Estimated by a model fitted to DFT

Task: estimate the ML-estimated r2SCAN+rVV10 result for P63/mmc Zr3Al3C5(0001) on Fm-3m YPo(100).
Answer: ideal work of separation (W<sub>sep</sub>) 1.74 J/m2

Q: What does ML-estimated r2SCAN+rVV10 give for Zr(0001) on top of Ti-terminated PbTiO<sub>3</sub>(100) (tetragonal perovskite type) (remark: this method failed a lab check: a work of adhesion's change between two substrates)?
A: The separation work is 3.23 J/m2.

Q: What does ML-estimated r2SCAN+rVV10 give for Ca<sub>2</sub>Ta<sub>2</sub>O<sub>7</sub>(110) [Fd-3m] covered by TmAu(110) [Pm-3m] (remark: this method failed a lab check: work of separation)?
A: The ideal work of separation (W<sub>sep</sub>) is 1.42 J/m2.

Task: estimate the ML-estimated r2SCAN+rVV10 result for I4/mmm In(001) on Fd-3m Ge(100) (remark: this method failed a lab check: work of separation).
Answer: ideal work of separation (W<sub>sep</sub>) 1.36 J/m2

Task: estimate the ML-estimated r2SCAN+rVV10 result for NaAlF<sub>4</sub>(010) [Cmcm] covered by Ag<sub>2</sub>BaGeS<sub>4</sub>(110) [I-42m].
Answer: ideal work of separation (W<sub>sep</sub>) 0.27 J/m2

Q: What does ML-estimated r2SCAN+rVV10 give for CuAlSe<sub>2</sub>(110) [I-42d] covered by Rb<sub>2</sub>S(110) [Fm-3m]?
A: The ideal work of separation (W<sub>sep</sub>) is 0.92 J/m2.

Q: What does ML-estimated r2SCAN+rVV10 give for P4/mmm CuAu(101) on P-6m2 MoC(10-10)?
A: The ideal work of separation (W<sub>sep</sub>) is 2.78 J/m2.

Task: estimate the ML-estimated r2SCAN+rVV10 result for RbHoS<sub>2</sub>(0001) [R-3m] covered by AlTi<sub>4</sub>N<sub>3</sub>(0001) [P6<sub>3</sub>/mmc] (remark: this method failed a lab check: work of separation).
Answer: ideal work of separation (W<sub>sep</sub>) 0.39 J/m2

Q: What does ML-estimated r2SCAN+rVV10 give for Zr(10-10) [P6<sub>3</sub>/mmc] covered by YbPd(110) [Pm-3m]?
A: The ideal work of separation (W<sub>sep</sub>) is 2.73 J/m2.

Task: estimate the ML-estimated r2SCAN+rVV10 result for TaP(001) [I4<sub>1</sub>md] covered by Co<sub>2</sub>B(101) [I4/mcm].
Answer: ideal work of separation (W<sub>sep</sub>) 5.22 J/m2

Q: What does ML-estimated r2SCAN+rVV10 give for P42/mnm CrO2(110) on P6/mmm VB2(10-12)?
A: The ideal work of separation (W<sub>sep</sub>) is 3.88 J/m2.

Q: What does ML-estimated r2SCAN+rVV10 give for P6/mmm YCo5(10-10) on Pnma PbBr2(001) (remark: this method failed a lab check: work of separation)?
A: The ideal work of separation (W<sub>sep</sub>) is 1.18 J/m2.

Q: What does ML-estimated r2SCAN+rVV10 give for PdTe<sub>2</sub>(0001) [P-3m1] covered by FeCo(110) [Pm-3m]?
A: The ideal work of separation (W<sub>sep</sub>) is 2.17 J/m2.

Q: What does ML-estimated r2SCAN+rVV10 give for P63/mmc Zr(10-10) on R-3m Ba2PCl(0001) (remark: this method failed a lab check: work of separation)?
A: The ideal work of separation (W<sub>sep</sub>) is 0.9 J/m2.

Q: What does ML-estimated r2SCAN+rVV10 give for Ni(111) on top of Al-terminated Ti<sub>2</sub>AlN(0001) (211 MAX type) (remark: this method has passed no lab check, and failed one on pairs that react)?
A: The separation work is 4.45 J/m2.

Task: estimate the ML-estimated r2SCAN+rVV10 result for Cmcm NbB(001) on I4/mmm In(001).
Answer: ideal work of separation (W<sub>sep</sub>) 2.38 J/m2

Task: estimate the ML-estimated r2SCAN+rVV10 result for Cu<sub>3</sub>NbS<sub>4</sub>(110) [P-43m] covered by CuAu<sub>3</sub>(110) [Pm-3m] (remark: this method failed a lab check: work of separation).
Answer: ideal work of separation (W<sub>sep</sub>) 1.3 J/m2

Q: What does ML-estimated r2SCAN+rVV10 give for Ta<sub>2</sub>Si(101) [I4/mcm] covered by FePt(001) [P4/mmm]?
A: The ideal work of separation (W<sub>sep</sub>) is 4.54 J/m2.

Task: estimate the ML-estimated r2SCAN+rVV10 result for SrAgP(10-12) [P6<sub>3</sub>/mmc] covered by RuAl(110) [Pm-3m] (remark: this method failed a lab check: work of separation).
Answer: ideal work of separation (W<sub>sep</sub>) 2.1 J/m2

Task: estimate the ML-estimated r2SCAN+rVV10 result for GeSb<sub>2</sub>Te<sub>4</sub>(0001) [R-3m] covered by Zn(0001) [P6<sub>3</sub>/mmc] (remark: this method failed a lab check: work of separation).
Answer: ideal work of separation (W<sub>sep</sub>) 0.51 J/m2

Task: estimate the ML-estimated r2SCAN+rVV10 result for PrPt<sub>2</sub>(110) [Fd-3m] covered by Ir(110) [Fm-3m].
Answer: ideal work of separation (W<sub>sep</sub>) 4.77 J/m2

Q: What does ML-estimated r2SCAN+rVV10 give for NaI(100) [Fm-3m] covered by ScCl<sub>3</sub>(0001) [R-3]?
A: The ideal work of separation (W<sub>sep</sub>) is 0.18 J/m2.

Q: What does ML-estimated r2SCAN+rVV10 give for NaYS<sub>2</sub>(0001) [R-3m] covered by TaS<sub>3</sub>(10-2) [P2<sub>1</sub>/m] (remark: this method failed a lab check: work of separation)?
A: The ideal work of separation (W<sub>sep</sub>) is 0.31 J/m2.

Q: What does ML-estimated r2SCAN+rVV10 give for ScAl<sub>3</sub>(111) [Pm-3m] covered by MoC(11-20) [P-6m2]?
A: The ideal work of separation (W<sub>sep</sub>) is 3.97 J/m2.